Predictions of a model fitted to DFT for materials that may not exist (not first-principles results).

Q: What does an ML model of the study of adsorption in HSE06 (starting from r2SCAN's structures) give for the (001) surface of Sc8Ti4Pt (I4/m)?
A: The adsorption energy of O by HSE06 is -3.72 eV.

Q: What does ML-RPBE give for UAu$_{3}$ (1 1 1) (Pm$\bar{3}$m)?
A: The adsorption energy of NH2 by RPBE is -0.56 eV.

Task: estimate the ML model of the study of adsorption in HSE06+D4 (starting from r2SCAN+rVV10's structures) result for Mg$_{2}$Ir$_{5}$AgZn$_{2}$ (2 0 1) (P4/mbm).
Answer: adsorption energy of CO by HSE06+D4 -2.78 eV

Task: estimate the ML model of the study of adsorption in HSE06 (starting from r2SCAN's structures) result for Nd$_{2}$HfO$_{5}$ (1 0 $\bar{1}$) (P2$_{1}$/c).
Answer: adsorption energy of OH by HSE06 1.61 eV